Surrogate-model predictions

We ran estimated r2SCAN on In_Si + V_Si complex with charge +1 in 4H-SiC and found that its activation energy for migration is 6.5 eV. We ran estimated HSE06 on As on O's site next to F on O's site in monoclinic HfO2 [P21/c] and found that its binding energy (positive if they attract) (As_O(+2) + F_O(+1) → As_O–F_O(+3)) is -0.09 eV.